| Crystal | Method | Remark | Result |
|---|---|---|---|
| interface of InₓAl₁₋ₓP (x = 0.6875) with AlAs grown on In₀.₅Al₀.₅P(001) | ML-HSE06 + spin-orbit coupling | this method failed a lab check | VBM of In₀.₆₈₇₅Al₀.₃₁₂₅P relative to AlAs 0.0 eV |
| MgS/In0.3125Ga0.6875P on GaAs(001) | ML-HSE06 + spin-orbit coupling | this method failed a lab check | VBM of MgS relative to In₀.₃₁₂₅Ga₀.₆₈₇₅P -2.1 eV |
| GaAs/Al0.0625Ga0.9375As0.0625Sb0.9375 on GaAs(001) | ML-HSE06 + spin-orbit coupling | this method failed a lab check | VBM of GaAs relative to Al₀.₀₆₂₅Ga₀.₉₃₇₅As₀.₀₆₂₅Sb₀.₉₃₇₅ -1.1 eV |
| In0.1875Ga0.8125As0.3125Sb0.6875/In0.5625Ga0.4375As0.25P0.75 on GaAs(110) | ML-HSE06 + spin-orbit coupling | this method failed a lab check | VBM of In₀.₁₈₇₅Ga₀.₈₁₂₅As₀.₃₁₂₅Sb₀.₆₈₇₅ relative to In₀.₅₆₂₅Ga₀.₄₃₇₅As₀.₂₅P₀.₇₅ 1.2 eV |
| interface of AlₓGa₁₋ₓAs (x = 0.3125) with AlAs₁₋ₓPₓ (x = 0.5625) grown on GaAs₀.₉₃₇₅P₀.₀₆₂₅(001) | ML-HSE06 + spin-orbit coupling | this method failed a lab check | VBM of Al₀.₃₁₂₅Ga₀.₆₈₇₅As relative to AlAs₀.₄₃₇₅P₀.₅₆₂₅ 0.6 eV |
| interface of Al₀.₁₈₇₅Ga₀.₈₁₂₅As₀.₁₈₇₅P₀.₈₁₂₅ with AlP grown on GaAs(001) | ML-HSE06 + spin-orbit coupling | this method failed a lab check | VBM of Al₀.₁₈₇₅Ga₀.₈₁₂₅As₀.₁₈₇₅P₀.₈₁₂₅ relative to AlP 0.6 eV |
| interface of GaAs₁₋ₓSbₓ (x = 0.6875) with MgSe grown on InP(001) | ML-HSE06 + spin-orbit coupling | this method failed a lab check | VBM of GaAs₀.₃₁₂₅Sb₀.₆₈₇₅ relative to MgSe 2.4 eV |
| interface of GaAs₁₋ₓSbₓ (x = 0.75) with InₓGa₁₋ₓSb (x = 0.0625) grown on GaSb(001) | ML-HSE06 + spin-orbit coupling | this method failed a lab check | VBM of GaAs₀.₂₅Sb₀.₇₅ relative to In₀.₀₆₂₅Ga₀.₉₃₇₅Sb 0.0 eV |
| interface of Al₀.₅Ga₀.₅As₀.₀₆₂₅P₀.₉₃₇₅ with MgSe₁₋ₓTeₓ (x = 0.25) grown on GaSb(001) | ML-HSE06 + spin-orbit coupling | this method failed a lab check | VBM of Al₀.₅Ga₀.₅As₀.₀₆₂₅P₀.₉₃₇₅ relative to MgSe₀.₇₅Te₀.₂₅ 1.1 eV |
| interface of Si₁₋ₓGeₓ (x = 0.78125) with Si₁₋ₓGeₓ (x = 0.625) grown on Si₀.₃₇₅Ge₀.₆₂₅(001) | ML-HSE06 + spin-orbit coupling | this method failed a lab check | VBM of Si₀.₂₁₈₇₅Ge₀.₇₈₁₂₅ relative to Si₀.₃₇₅Ge₀.₆₂₅ 0.2 eV |
| interface of In₀.₆₈₇₅Ga₀.₃₁₂₅As₀.₅₆₂₅P₀.₄₃₇₅ with In₀.₆₂₅Al₀.₃₇₅As₀.₂₅P₀.₇₅ grown on In₀.₇₅Al₀.₂₅As(001) | ML-HSE06 + spin-orbit coupling | this method failed a lab check | VBM of In₀.₆₈₇₅Ga₀.₃₁₂₅As₀.₅₆₂₅P₀.₄₃₇₅ relative to In₀.₆₂₅Al₀.₃₇₅As₀.₂₅P₀.₇₅ 0.2 eV |
| In0.4375Ga0.5625As0.625P0.375/ZnS0.0625Te0.9375 on GaAs0.875P0.125(001) | ML-HSE06 + spin-orbit coupling | this method failed a lab check | VBM of In₀.₄₃₇₅Ga₀.₅₆₂₅As₀.₆₂₅P₀.₃₇₅ relative to ZnS₀.₀₆₂₅Te₀.₉₃₇₅ -0.3 eV |
| interface of InAs with HgₓCd₁₋ₓS (x = 0.0625) grown on InP(001) | ML-HSE06 + spin-orbit coupling | this method failed a lab check | VBM of InAs relative to Hg₀.₀₆₂₅Cd₀.₉₃₇₅S 1.4 eV |
| interface of Si₁₋ₓGeₓ (x = 0.25) with Ge₁₋ₓSnₓ (x = 0.0625) grown on Si₀.₇₅Ge₀.₂₅(001) | ML-HSE06 + spin-orbit coupling | this method failed a lab check | VBM of Si₀.₇₅Ge₀.₂₅ relative to Ge₀.₉₃₇₅Sn₀.₀₆₂₅ -0.9 eV |
| interface of AlAs with InₓAl₁₋ₓAs (x = 0.25) grown on GaAs(110) | ML-HSE06 + spin-orbit coupling | this method failed a lab check | VBM of AlAs relative to In₀.₂₅Al₀.₇₅As -0.3 eV |
| interface of In₀.₁₂₅Al₀.₈₇₅As₀.₅P₀.₅ with In₀.₃₇₅Ga₀.₆₂₅As₀.₅₆₂₅P₀.₄₃₇₅ grown on In₀.₃₁₂₅Ga₀.₆₈₇₅P(001) | ML-HSE06 + spin-orbit coupling | this method failed a lab check | VBM of In₀.₁₂₅Al₀.₈₇₅As₀.₅P₀.₅ relative to In₀.₃₇₅Ga₀.₆₂₅As₀.₅₆₂₅P₀.₄₃₇₅ -0.6 eV |